Surrogate-model predictions

ML-HSE06 gives a nearest-neighbor pair of an extra, interstitial nickel atom and iodine at an oxygen site in monoclinic ZrO2 in P21/c (remark: shallow levels aren't counted) a +1/-1 thermodynamic level (from VBM) of 4.62 eV. surrogate HSE06 gives Be at a site normally held by Si adjacent to substitutional S on the Si site in 4H-SiC (remark: shallow levels aren't counted) a transition level for -1/-2 relative to the VBM of 3.08 eV. ML-predicted HSE06 gives a single W atom replacing Ga immediately neighbouring Li substituting for Ga in wurtzite GaN a binding energy (positive if they attract) (Li_Ga(-2) + W_Ga(+3) → Li_Ga–W_Ga(+1)) of 2.99 eV. ML-HSE06 predicts that the W_In-Cu_i complex in zinc-blende InP in F-43m has a charge-conserving binding energy for W_In(0) + Cu_i(+1) → W_In–Cu_i(+1) of 0.34 eV. ML-predicted HSE06 predicts that interstitial Cu and a single Zr atom replacing Al on neighbouring sites in alpha-Al2O3 in R-3c (remark: shallow levels aren't counted) has a +1/0 ionization level above the VBM of 6.22 eV. ML-estimated HSE06 gives Cl on O's site next to interstitial Ni in rhombohedral LaAlO3 in R-3c (remark: shallow levels aren't counted) a ε(+1/-1) above the valence band maximum of 5.33 eV. surrogate HSE06 predicts that a vacancy on the Zn sublattice directly beside Si on the Zn sublattice in zinc-blende ZnS has a Fermi-level-dependent binding energy at the conduction band's bottom of 0.43 eV. estimated HSE06 predicts that a nearest-neighbor pair of a Te atom occupying an As site and Nb replacing a Ga atom in zinc-blende GaAs in F-43m has a complex binding energy with E_F at the valence band's top of -0.65 eV.